Properties predicted by machine learning for possibly hypothetical materials (not simulated directly):

K₄Hf₂(O₂)F₁₀ (#12) / ML-r2SCAN / electronic permittivity by r2SCAN: 2.2
NiSiSe₃ (#12) / ML-HSE06, on the structure from r²SCAN+rVV10 / electronic permittivity in HSE06: 7.0
KPa(PO4)2 (P-3) / ML-HSE06 / electronic permittivity: 2.7
FeAgW₃SeO₇ (#5) / ML-HSE06 / electronic permittivity: 7.1
Rb₂TeSe₂ (#36) / ML-r2SCAN / electronic permittivity by r2SCAN: 6.3
Y3AlSeSO4 (Cmc21) / ML-r2SCAN / electronic permittivity: 4.7
Fe₃MoO₆ (#156) / ML-HSE06 / electronic permittivity: 6.4
LaLu3VCuO9 (I41/amd) / ML-PBE0 / electronic permittivity: 4.2
Zr₉Ti₆N₂₀ (#142) / ML-HSE06 / electronic permittivity: 10
Zr2SiO6 (P2/c) / ML-r2SCAN / electronic permittivity: 4.2
Sr₅Ta₈As₃Pb₆ClO₃₈ (#173) / ML-r2SCAN / electronic permittivity by r2SCAN: 4.2
Be₈Se₇Te (#12) / ML-r²SCANh / electronic permittivity: 5.7
AgSrInF₆ (#163) / ML-HSE06 / electronic permittivity: 2.1
Cs₂UO₂(NO₃)₄ (#14) / ML-r2SCAN / electronic permittivity by r2SCAN: 2.5
MgReCN (P63mc) / ML-r2SCAN / electronic permittivity by r2SCAN: 13
CsRhF₆ (#148) / ML-HSE06 / electronic permittivity: 2.5
La₂SeSF₂ (#99) / ML-HSE06 / electronic permittivity: 5.3
CaTa₂F₁₂ (#2) / ML-r²SCAN+U+rVV10 and HSE06 / electronic permittivity: 2.1
Co₄Cr₅O₁₉ (#2) / ML-HSE06 / electronic permittivity: 4.4
Rb₂MgHfO₂F₄ (#123) / ML-r2SCAN / electronic permittivity by r2SCAN: 2.7
Sr₂Mg₃S₅ (#31) / ML-r2SCAN / electronic permittivity by r2SCAN: 4.4
LaSnF₅ (#15) / ML-r²SCAN and HSE06 / electronic permittivity: 2.6
BiNi₂InO₆ (#146) / ML-HSE06 / electronic permittivity: 5.3
Ca6P3N (R-3) / ML-r2SCAN / electronic permittivity: 5.8